Surrogate-model predictions

When phosphorus on the gallium site in Ga27 N1 P26 in P1, triclinic is calculated with ML-hybrid DFT (HSE06) (remark: further charges may be stable), the transition level above valence band (+1/0) is 1.16 eV.
When Al on Zn's site in Zn2BeO3 in Imm2 is calculated with ML-hybrid DFT (HSE06) (remark: further charges may be stable), the transition level above valence band (+1/0) is 3.55 eV.
When magnesium substituting for copper in Cu1 La1 S2 in P2₁/c, monoclinic is calculated with ML-r²SCAN with HSE06 band edges (remark: further charges may be stable), the transition level above valence band (+1/0) is 2.19 eV.
When a silicon monovacancy in orthorhombic antiperovskite Sr₃SiO is calculated with ML-hybrid DFT (HSE06) (remark: further charges may be stable), the transition level above valence band (+1/0) is 0.69 eV.
We ran ML-r²SCAN with HSE06 band edges on a zirconium interstitial in As6 O24 Sr1 Zr4 in R3̄, rhombohedral (remark: further charges may be stable) and found that its transition level above valence band (+1/0) is 4.39 eV.
We ran ML-r²SCAN with HSE06 band edges on titanium substituting for zirconium in Mg1 N2 Zr1 in I4₁/amd, tetragonal (remark: further charges may be stable) and found that its transition level above valence band (+1/0) is 0.01 eV.
When samarium substituting for gallium in Ba1 Ga2 O4 in C2, monoclinic is calculated with ML-hybrid DFT (HSE06) (remark: further charges may be stable; 4f levels left out), the transition level above valence band (+1/0) is 0.97 eV.
We ran ML-r²SCAN with HSE06 band edges on silicon on the magnesium site in Ag2 Mg1 S4 Si1 in I4̄, tetragonal (remark: further charges may be stable) and found that its transition level above valence band (+1/0) is 1.58 eV.
We ran ML-hybrid DFT (HSE06) on iron substituting for zinc in O2 Sr1 Zn1 in Pnma, orthorhombic (remark: further charges may be stable) and found that its transition level above valence band (+1/0) is 2.55 eV.
When interstitial Li in Na3SbO3 in I-43m is calculated with ML-DD-RSH-CAM (remark: further charges may be stable), the transition level above valence band (+1/0) is 4.26 eV.
We ran ML-r²SCAN+rVV10 with HSE06 band edges on lanthanum substituting for rubidium in Rb3 Sb1 in P6₃/mmc, hexagonal (remark: further charges may be stable) and found that its transition level above valence band (+1/0) is 0.60 eV.
We ran ML-r²SCAN with HSE06 band edges on Sr vacancy in Sr3Sc4O9 in R-3m (remark: further charges may be stable) and found that its transition level above valence band (+1/0) is 0.53 eV.